ML-r2SCAN+U and HSE06 gives trigonal barium lutetium sulfide (Ba4Lu3S10) in P3_2, #145 a high-frequency relative permittivity of 5.38. ML-HSE06 gives BiScO3 in R3c a high-frequency relative permittivity of 5.03. ML-r2SCAN+U and HSE06 predicts that tetragonal zinc gallium selenide (ZnGa2Se4) in I-4, #82 has a high-frequency relative permittivity of 6.47. ML-HSE06, on the structure from r2SCAN+U gives monoclinic titanium manganese tin oxide (Ti4Mn6Sn3O21) in C2/c, #15 a high-frequency relative permittivity of 5.00. ML-HSE06 predicts that monoclinic bismuth gold oxide (Bi3AuO6) in Pc, #7 has a high-frequency relative permittivity of 5.97. ML-HSE06 gives orthorhombic silver lanthanum tin selenide (AgLaSnSe4) in Cmcm, #63 a high-frequency relative permittivity of 7.41. ML-r2SCAN+U and HSE06 gives tetragonal F4O2V3 in P4_2/mnm, #136 a high-frequency relative permittivity of 4.37. ML-HSE06 predicts that cubic lithium hafnium iron arsenide (LiHfFeAs) in F-43m, #216 has a high-frequency relative permittivity of 17.0. ML-HSE06 predicts that tetragonal BiCrMoNaO8 in I-4, #82 has a high-frequency relative permittivity of 4.67. ML-PBEsol+U predicts that tetragonal FrNiPS4 in I4/mcm, #140 has a high-frequency relative permittivity of 4.17. ML-HSE06 predicts that orthorhombic cesium platinum arsenide (Cs2PtAs2) in Cmcm, #63 has a high-frequency relative permittivity of 6.67. ML-r2SCAN predicts that triclinic bismuth vanadium oxide (Bi4V2O11) in P-1, #2 has an electronic contribution to the dielectric constant from r2SCAN of 5.62.